- Zn0.3125Cd0.6875S0.4375Te0.5625/ZnTe on GaAs(001): ML-HSE06 with spin–orbit coupling (remark: this method failed a lab check) hole barrier from the first layer into the second -0.42 eV
- interface of InAs with AlxGa1−xAs (x = 0.6875) grown on GaSb(001): ML-HSE06 with spin–orbit coupling (remark: this method failed a lab check) hole barrier from the first layer into the second 0.01 eV